Crystal	Symmetry	System	Method	Result
Hf	Im-3m, no. 229	dilute solid solution of phosphorus	ML-r2SCAN	heat of solution with respect to the pure elemental solute -0.92 eV
Ba6AlPt2	Pnma, no. 62	-	ML-r2SCAN	bulk resistivity at room temperature 183 μΩ·cm
CrNb21O17	P4/mmm, no. 123	-	ML-r2SCAN	estimated electronic band gap 0.00 eV
C44H30N4	P-1, no. 2	-	ML-r2SCAN+rVV10	m_h* 4.8 m₀